Properties predicted by machine learning for real and hypothetical materials (not first-principles results):

We ran ML-DFT-r2SCAN on Hg2CuO2(CO3) [I4/m] and found that its tensile modulus is 52 GPa.
We ran ML-DFT-r2SCAN on Hf2La3 [Cmcm] and found that its tensile modulus is 61 GPa.
We ran ML-DFT-PBEsol on Zn2Ga7Si9Ni9 [R-3m] and found that its tensile modulus is 152 GPa.
We ran ML-DFT-r2SCAN on Sc17HfTi7Al15C32 [Cm] and found that its tensile modulus is 299 GPa.